According to ML-DFT (r2SCAN), Ho3 In1 Ir3 Mn2 (P$\bar{6}$2m, #189) has a rms Fermi velocity of 2.75 ×10⁵ m/s.
At the ML-DFT (r2SCAN) level, Co1 Ga1 N1 Sr2 (P4/mmm, #123) shows a Poisson ratio of 0.254.
At the ML-DFT (r2SCAN) level, Br2 In1 Po2 Tl1 (I2$_1$3, #199) shows a r2SCAN gap without the coupling of 1.39 eV.
At the ML-hybrid DFT (HSE06) level, Dy1 Na1 O2 (R$\bar{3}$m, #166) shows a refractive index of 1.80.
At the ML-r2SCAN shifted to the HSE06 gap level, Li5 S4 Y1 (Immm, #71) shows an efficiency of an ideal solar cell 0.5 μm thick by direct absorption of 0.0 %.
At the ML-r2SCAN+rVV10 shifted to the HSE06 gap level, GeAsP (P21) shows an efficiency of an ideal solar cell 0.5 μm thick by direct absorption of 18.6 %.
At the ML-hybrid DFT (HSE06) level, N at the Te position in double perovskite Ba$_2$CaTeO$_6$ (remark: further charges may be stable) shows a transition level below conduction band (0/-1) of 3.53 eV.
At the ML-DFT (r2SCAN) level, strontium aluminum fluoride (P2$_1$/c, #14) shows a vibrational free energy (298 K) of 27 meV/atom.
At the ML-DFT (r2SCAN) level, Hg1 Mg2 S3(0001) surface (P$\bar{3}$m1, #164) shows a filled surface states above valence top of 0.220 eV.
At the ML-DFT (r2SCAN) level, ordered Mg$_{0.5}$Zn$_{0.5}$Te (Pna2$_1$, #33) shows a widest phonon gap of 64 cm-1.
According to ML-r2SCAN shifted to the HSE06 gap, K3 Li1 O4 W1 (P2$_1$/c, #14) has a Abbe number of 15.2.
At the ML-GW (G0W0 from r2SCAN) level, La3 O14 Sb1 Sn2 Zn3 (P321, #150) shows a predicted least direct gap with spin-orbit coupling of 4.93 eV.
According to ML-DFT (r2SCAN), As1 Pd1 (P$\bar{3}$m1, #164) has an absorption of a small sphere in water (400 to 700 nm) of 18.7 μm²/μm³.
At the ML-r2SCAN shifted to the HSE06 gap level, Bi2 In1 O6 Sc1 (R3, #146) shows a refractive index at 589 nm (along c) of 2.31.
According to ML-r2SCAN shifted to the HSE06 gap, O4 S1 Si1 Y2 (Pbcm, #57) has a birefringence at long wavelengths of 0.0252.
According to ML-DFT (r2SCAN), RbZnAlAu2 (Cmme) has a states at Fermi level of 0.322 per eV per atom.